Within ML-r2SCAN, triclinic LiGe₂O₄ (P1̄, #2) is found to have a bulk elastic modulus of 83 GPa.